Q: What does ML-r2SCAN+rVV10 give for tetragonal Mg4 Mo3 S10 Se2 Te1 (P-4m2, no. 115)?
A: The isotropic average of the lattice thermal conductivity tensor at 300 K without isotopic disorder (phonon Boltzmann equation, r2SCAN meta-GGA) is 5.2 W/mK.

Q: What does ML-r2SCAN+rVV10 give for Sb(0001) bonded to MnP-structured IrSi(010) (remark: this method failed a lab check)?
A: The reversible work per unit area to separate the interface into two free surfaces is 1.35 J/m².

Task: estimate the ML-r2SCAN result for the interface between YIr and ZnSe(001).
Answer: specific interface energy γi -0.66 J/m²

Task: estimate the ML-r2SCAN result for Pt2Te3 on AlGaN2(10-10).
Answer: specific interface energy γi 1.99 J/m²

Q: What does ML-r2SCAN give for cubic Mo1 Tc2 Zn1 (Fm-3m, no. 225)?
A: The shear modulus is 92 GPa.

Task: estimate the ML-HSE06 + SOC result for the Ga0.9375Al0.0625Sb–Al0.75In0.25As heterointerface, strained to InAs0.6875Sb0.3125 (001) (remark: this method failed a lab check).
Answer: valence-band edge of the first layer above that of the second layer 0.63 eV

Q: What does ML-r2SCAN and HSE06 give for Sr3Ir2O9 (R-3c)?
A: The ε(0) is 16.3.

Task: estimate the ML-r2SCAN+rVV10 result for triclinic Cu2 F8 Ge28 H16 N2 O10 (P-1, no. 2).
Answer: bulk modulus 18.5 GPa

Task: estimate the ML-r2SCAN and HSE06 result for tetragonal Ag1 Ga1 O2 (P-4m2, no. 115).
Answer: electronic dielectric constant 4.23

Task: estimate the ML-HSE06 result for trigonal Ag3 Au14 Ca26 (P-3, no. 147).
Answer: estimated band gap Eg 0.00 eV

Task: estimate the ML-r2SCAN+rVV10 result for amorphous Ga22Si10Se40S28 (at.%) (remark: a learned potential made the glass).
Answer: Young's modulus 24.2 GPa

Q: What does ML-r2SCAN with HSE06 band edges give for the interface between Hf2Au and ZnO(000-1) (remark: this method failed a lab check)?
A: The ΦBn is -0.11 eV.